Output of a DFT surrogate:

According to ML-r2SCAN+rVV10, Cs2HgSnS4 (P-1) has an E_form of -0.92 eV per atom. At the ML-r2SCAN meta-GGA level, Ti2PdCu3 (C2/c) shows an E_form of -0.23 eV per atom.